| compound | symmetry | method | reflectance (650 nm) [%] |
|---|---|---|---|
| Mg$_2$Cu$_3$ | Cmcm | ML-r2SCAN | 81.7 |
| Gd$_2$Cu$_3$NiGeAu | P$\bar{3}$m1 | ML-r2SCAN | 57.4 |